{"formula": "LiSr3VO6", "sg": "R-3c", "xc": "ML-DFT-r2SCAN", "compression modulus [GPa]": 101}